Estimates for ideal, clean interfaces

When a C15 YPt2(100)/α-Pa(110) stack is calculated with estimated r2SCAN+rVV10, the work of separation per unit area is 4.1 J m⁻².
We ran estimated r2SCAN+rVV10 on Pnma Ni3B(010) on P63/mmc Cd(10-10) and found that its work of separation per unit area is 3.05 J m⁻².
When a cubic SrTl(110)/hexagonal perovskite Ba5Ta4O15(0001) stack is calculated with estimated r2SCAN+rVV10 (remark: this method failed a lab check: work of separation), the work of separation per unit area is 0.73 J m⁻².
When a film of Sr(111) on ZrSi2(001) is calculated with estimated r2SCAN+rVV10 (remark: this method has passed no lab check, and failed one on pairs that react), the interface separation energy is 1.55 J m⁻².